According to ML-r2SCAN meta-GGA, LaMgZn$_{10}$ (Pmmm) has a reflectance at the dip of 64 %.

At the ML-r2SCAN meta-GGA level, Y$_{21}$Mg$_{22}$Ag$_{14}$Sn$_2$PtAu$_7$ (Pm) shows a reflectance at the dip of 49 %.

At the ML-r2SCAN meta-GGA level, IrPdSnO6 (Cm) shows a reflectance at the dip of 23 %.

At the ML-r2SCAN+rVV10 level, Ta29Sb3S11 (P-62m) shows a reflectance at the dip of 48 %.

According to ML-r2SCAN meta-GGA, BaAu2Cu2 (I4/mmm) has a reflectance at the dip of 45 %.

At the ML-r2SCAN+rVV10 level, KV$_2$GaW$_4$N$_6$ (P-6c2) shows a reflectance at the dip of 36 %.

At the ML-r2SCAN+rVV10 level, Hf3Te2 (I4/mmm) shows a reflectance at the dip of 34 %.

At the ML-r2SCAN meta-GGA level, ScZrP (P63/mmc) shows a reflectance at the dip of 39 %.

According to ML-r2SCAN meta-GGA, AgInGa (Pmmm) has a reflectance at the dip of 71 %.

At the ML-r2SCAN meta-GGA level, ScMg$_5$Ga$_2$ (Immm) shows a reflectance at the dip of 61 %.

At the ML-r2SCAN meta-GGA level, Ag4Te2F (Cmcm) shows a reflectance at the dip of 23 %.

According to ML-r2SCAN meta-GGA, Ta5NiIr4 (P4/mmm) has a reflectance at the dip of 45 %.

According to ML-r2SCAN meta-GGA, Mg$_2$CoGa (Aem2) has a reflectance at the dip of 53 %.

According to ML-r2SCAN meta-GGA, Ba$_3$NiAl (C2/m) has a reflectance at the dip of 44 %.

According to ML-r2SCAN meta-GGA, Sn$_5$Ni$_4$ (Fm-3m) has a reflectance at the dip of 52 %.

At the ML-r2SCAN meta-GGA level, Ge$_7$Ir (P4/mmm) shows a reflectance at the dip of 52 %.

At the ML-r2SCAN meta-GGA level, Ni$_2$PdGa$_3$ (P4/mmm) shows a reflectance at the dip of 37 %.

At the ML-r2SCAN meta-GGA level, Sm$_9$Y$_2$Ga$_{10}$Cu (P4mm) shows a reflectance at the dip of 54 %.

At the ML-r2SCAN meta-GGA level, Hf$_2$Zn (I4/mmm) shows a reflectance at the dip of 48 %.

At the ML-r2SCAN meta-GGA level, Sc$_3$Rh$_3$Ge$_2$Sn (Pbam) shows a reflectance at the dip of 44 %.

According to ML-r2SCAN meta-GGA, YMgZn$_{17}$ (R3m) has a reflectance at the dip of 67 %.

At the ML-r2SCAN+rVV10 level, Al$_5$Ni$_5$Sb$_6$O$_2$ (Cm) shows a reflectance at the dip of 44 %.

According to ML-r2SCAN meta-GGA, Sc$_6$NS$_5$ (C2/m) has a reflectance at the dip of 10 %.

At the ML-r2SCAN meta-GGA level, CaAu$_2$AgAs$_2$ (P-3m1) shows a reflectance at the dip of 39 %.